Estimated by a model fitted to DFT

[surrogate r2SCAN+rVV10] hexagonal LaCu2 (10-11)/monoclinic Nb6C5 (110) stack: ideal work of separation = 2.9 J/m²